Surrogate-model predictions

[ML-estimated hybrid DFT (HSE06)] diamond cubic Si (space group #227), substitutional beryllium atom adjacent to a substitutional sulfur atom: binding energy (positive if they attract) (Be_Si(-2) + S_Si(+2) → Be_Si–S_Si(0)) = 2.2 eV